Predictions of a model fitted to DFT for possibly hypothetical materials (not calculations)

K<sub>4</sub>NiGeAs<sub>3</sub>Au<sub>2</sub> (space group C2/m, no. 12)
functional: ML-r2SCAN+rVV10
magnetic moment: 0.000 μB per atom

Ta<sub>4</sub>Ti<sub>8</sub>Pd<sub>3</sub>C<sub>9</sub> (space group P6<sub>3</sub>/mmc, no. 194)
functional: ML-GGA-PBEsol
magnetic moment: 0.000 μB per atom

Pd<sub>3</sub>Hg<sub>5</sub>Te (space group I-4m2, no. 119)
functional: ML-r2SCAN+rVV10
magnetic moment: 0.000 μB per atom

La<sub>4</sub>Si<sub>8</sub>Pd<sub>3</sub>Rh (space group P1, no. 1)
functional: ML-r²SCAN
magnetic moment: 0.000 μB per atom

Li2MnPt2O5 (space group P3m1)
functional: ML-r2SCAN+U
magnetic moment: 0.000 μB per atom

DyPd(YSe3)2 (space group P-1)
functional: ML-r²SCAN
remark: 4f moments left out
magnetic moment: 0.000 μB per atom

BiAl₃O₆ (bismuth aluminum oxide) (space group P6₃/mmc, no. 194)
functional: ML-r2SCAN+rVV10
magnetic moment: 0.000 μB per atom

Se<sub>2</sub>GaMoO<sub>6</sub> (space group P2<sub>1</sub>/c, no. 14)
functional: ML-r2SCAN+U
magnetic moment: 0.001 μB per atom

Tl<sub>2</sub>CaTe<sub>2</sub> (space group R-3m, no. 166)
functional: ML-r2SCAN+rVV10
magnetic moment: 0.000 μB per atom

TiTa<sub>3</sub>Se<sub>6</sub> (space group P6<sub>3</sub>22, no. 182)
functional: ML-r2SCAN+rVV10
magnetic moment: 0.116 μB per atom

RbHf<sub>2</sub>O<sub>4</sub> (space group P-1, no. 2)
functional: ML-r²SCAN
magnetic moment: 0.000 μB per atom

ScSi<sub>2</sub>TcNi<sub>3</sub>Pd (space group R3m, no. 160)
functional: ML-r²SCAN
magnetic moment: 0.000 μB per atom

BiP (space group P2/m)
functional: ML-r2SCAN+rVV10
magnetic moment: 0.000 μB per atom

B<sub>2</sub>CuPtO<sub>6</sub> (space group P2<sub>1</sub>/c, no. 14)
functional: ML-r2SCAN+U
magnetic moment: 0.001 μB per atom

KSr3Si2Ta2O12 (space group R-3m)
functional: ML-r²SCAN
magnetic moment: 0.000 μB per atom

CuRuO<sub>3</sub> (space group R-3m, no. 166)
functional: ML-r2SCAN+U
magnetic moment: 0.083 μB per atom